Approximate values: calculated results with some random noise added.

Evaluating the metastable donor level (+1/0) above Ev for V_O in θ-Al2O3 with approximate r2SCAN gives about 2.8 eV.
Question: For interstitial H next to interstitial O in monoclinic ZrO2 (P21/c), what is the metastable acceptor level (0/-1) above Ev in approximate HSE06? Answer: 1.56 eV.
Density functional theory with approximate HSE06 puts the metastable triple donor level (+3/+2) above Ev for a nearest-neighbor Ti_Ga–S_O pair in beta-Ga2O3 (C2/m, #12) at about 1.69 eV.
The metastable acceptor level (0/-1) above Ev obtained with approximate r2SCAN for a nearest-neighbor O_i–Zr_Y pair in C-type Y2O3 is about 0.85 eV.
With the approximate HSE06 functional, the metastable transition level (-3/-4) above Ev for a nearest-neighbor V_La–Ca_La pair in rhombohedral LaAlO3 (remark: Ca_La–v_La(-4) may not be converged) works out to 0.97 eV.
Approximate PBE0 puts the metastable acceptor level (0/-1) above Ev for a nearest-neighbor Si_La–N_O pair in A-type La2O3 at 5.4 eV.
Approximate HSE06 metastable transition level (-4/-5) above Ev for a nearest-neighbor W_Hf–F_O pair in HfZrO4 (Pc, #7, an ordered alloy) (remark: some electrons of F_O–W_Hf(-5) may be the host's own; F_O–W_Hf(-5) may not be converged): about 4.83 eV.
